Estimated by a model fitted to DFT

Formula; Theory; Remark; Work of separation [J/m²]
Pt(110) [Fm-3m] on a Co2AlSi2(11-20) [P-3m1] substrate; ML-r²SCAN+rVV10; -; 4.49
P-421c Pd4Se(001) on P63/mcm Nb5N6(10-10); ML-r²SCAN+rVV10; -; 3.65
InGaSb2(112) [P-4m2] [zincblende (110)] on a BN(110) [F-43m] substrate; ML-r²SCAN+rVV10; -; 0.31
Fe(110) [Im-3m] on a Re(10-11) [P63/mmc] substrate; ML-r²SCAN+rVV10; -; 5.28
GaSe(0001) [P-6m2] on a BaBr2(001) [Pnma] substrate; ML-r²SCAN+rVV10; -; 0.24
Ba2CaWO6(110) [I4/m] on a BaZrN2(001) [P4/nmm] substrate; ML-r²SCAN+rVV10; -; 2.35
Im-3m Fe(100) on Pm-3m FeNi3(100); ML-r²SCAN+rVV10; -; 4.75
Mg3Sb2(0001) [P-3m1] on a BiI3(0001) [R-3] substrate; ML-r²SCAN+rVV10; -; 0.47
Al(111) on Zr-ended SrZrO3(010) (orthorhombic perovskite structure); ML-r²SCAN+rVV10; this method failed a lab check: a work of adhesion's change between two substrates; 1.16
W(100) [Im-3m] on a FeNi3(100) [Pm-3m] substrate; ML-r²SCAN+rVV10; -; 5.28
W(111) [Im-3m] on a Pd3Te2(010) [Cmcm] substrate; ML-r²SCAN+rVV10; -; 3.64
LaAlO3(10−10) (rhombohedral perovskite type) with a Cd(0001) overlayer; ML-r²SCAN+rVV10; this method failed a lab check: a work of adhesion's change between two substrates; 0.51
SnS2(0001) [P-3m1] on a Sr3GaN3(0001) [P63/m] substrate; ML-r²SCAN+rVV10; -; 0.59
Pd(111) [Fm-3m] on a PdCoO2(01-12) [R-3m] substrate; ML-r²SCAN+rVV10; -; 2.27
Nb2Se(001) [C2/m] on a CdO(100) [Fm-3m] substrate; ML-r²SCAN+rVV10; this method failed a lab check: work of separation; 1.58
NiSb2(010) [Pnnm] on an As2Se3(010) [P21/c] substrate; ML-r²SCAN+rVV10; this method failed a lab check: work of separation; 0.33
F-43m TiPtGe(100) on Pca21 PtGeSe(010); ML-r²SCAN+rVV10; -; 2.1
Ti2AlN(0001) [P63/mmc] on a MgB2(10-11) [P6/mmm] substrate; ML-r²SCAN+rVV10; -; 4
SrSe(100) [Fm-3m] on a 4H SiC(0001)A substrate; ML-r²SCAN+rVV10; -; 0.86
LaScO3(100) (orthorhombic perovskite type) with a Ce(111) overlayer; ML-r²SCAN+rVV10; this method failed a lab check: a work of adhesion's change between two substrates; 1.72
Ta(110) [Im-3m] on a SrZn2P2(0001) [P-3m1] substrate; ML-r²SCAN+rVV10; this method failed a lab check: work of separation; 2.5
LaRhO3(001) [Pnma] on a Si(100) [Fd-3m] substrate; ML-r²SCAN+rVV10; -; 3.02
FeRh(110) [Pm-3m] on a Sc2S3(001) [Fddd] substrate; ML-r²SCAN+rVV10; this method failed a lab check: work of separation; 1.64
SrHfO3(001) (orthorhombic perovskite type) with a Zr(0001) overlayer; ML-r²SCAN+rVV10; this method failed a lab check: a work of adhesion's change between two substrates; 2.15
RhTe(10-10) [P63/mmc] on an ErSb(100) [Fm-3m] substrate; ML-r²SCAN+rVV10; -; 0.75
PdSi(111) (MnP type) with a CoAl(110) overlayer; ML-r²SCAN+rVV10; this method has passed no lab check, and failed one on pairs that react; 3.39
V3Si(100) [Pm-3n] on a Pb(111) [Fm-3m] substrate; ML-r²SCAN+rVV10; -; 2.11
Li(100) [Im-3m] on an Ir3Si(110) [I4/mcm] substrate; ML-r²SCAN+rVV10; -; 3.55
Nb2AlC(0001) [P63/mmc] on a SrBr2(100) [P4/n] substrate; ML-r²SCAN+rVV10; this method failed a lab check: work of separation; 0.98
MgBr2(0001) [P-3m1] on a BiOI(001) [P4/nmm] substrate; ML-r²SCAN+rVV10; -; 0.16
Pbcn Mo2C(010) on R32 Ga7Te10(01-12); ML-r²SCAN+rVV10; this method failed a lab check: work of separation; 2.17
Ag(100) [Fm-3m] on a NaH(100) [Fm-3m] substrate; ML-r²SCAN+rVV10; this method failed a lab check: work of separation; 0.71